These calculated values have been blurred a little, so none is exact

monoclinic ZrO2, N_i, q = -3 by approximate HSE06 (remark: The r2SCAN search in 96 sites also met a path whose top is at only about 1.2 eV) => diffusion barrier (within the (1 0 0) plane) 2.65 eV
SiC (space group P63mc), Ge on interstitial sites with charge 0, 4H by approximate HSE06 => migration barrier (within the (0 0 1) plane) 1.62 eV
rock-salt TiC, mobile interstitial H by approximate r2SCAN => diffusion barrier (in all three dimensions) 0.71 eV
YF3 (space group Pnma), interstitial Zr atoms with charge +4, orthorhombic by approximate r2SCAN (remark: The lowest form's or the saddle's largest moves, in the smaller cell and then in HSE06, add up to over 0.8 Å, so HSE06's value is less sure) => energy barrier for diffusion (excluding formation) (along [0 1 0]) 1.51 eV